{"compound": "In₄Y₂CaLa", "space_group": "R-3m, no. 166", "method": "ML-r²SCAN", "sunlight absorbed by an opaque piece [%]": 39.0}